Predictions of a model fitted to DFT for known or invented materials (not first-principles results):

Q: What does ML-r²SCAN with HSE06 band edges give for Si on P's site in KZn4P3 in F-43m (in the growth that favours it most) (remark: further charges may be stable)?
A: The formation energy with Fermi level in mid gap is 0.69 eV.

Task: estimate the ML-r²SCAN with HSE06 band edges result for an O-on-N antisite in Sr₂VO₃N in Pnma, #62 (in the growth limit that most favours this defect) (remark: further charges may be stable).
Answer: formation energy with Fermi level in mid gap -0.22 eV

Q: What does ML-r²SCAN+rVV10 with HSE06 band edges give for F on Se's site in K4GeSe4 in I-4 (in the growth that favours it most) (remark: further charges may be stable)?
A: The formation energy with Fermi level in mid gap is 1.29 eV.

Q: What does ML-r²SCAN with HSE06 band edges give for a Re-for-Mo substitution in Bi₁₀Mo₃O₂₄ in C2, #5 (in the growth limit that most favours this defect) (remark: further charges may be stable)?
A: The formation energy with Fermi level in mid gap is 0.19 eV.

Task: estimate the ML model of the study of a defect (r²SCAN+rVV10, against HSE06's band edges) result for an interstitial H atom in Zn₂CdSe₃ in Cc, #9 (remark: further charges may be stable).
Answer: defect's formation energy in mid-gap, under the growth that favours it 1.84 eV

Q: What does ML-r²SCAN with HSE06 band edges give for a Si interstitial in ringwoodite (Mg₂SiO₄) (in the growth limit that most favours this defect) (remark: further charges may be stable)?
A: The formation energy with Fermi level in mid gap is 7.74 eV.

Task: estimate the ML model of the study of a defect (r²SCAN, against HSE06's band edges) result for Sb on Ge's site in In4GeO4 in Pa-3 (remark: further charges may be stable).
Answer: defect's formation energy in mid-gap, under the growth that favours it -0.21 eV

Task: estimate the ML-r²SCAN with HSE06 band edges result for a F monovacancy in ZnGaFeNiF₁₀ in C222₁, #20 (in the growth limit that most favours this defect) (remark: further charges may be stable).
Answer: formation energy with Fermi level in mid gap 0.42 eV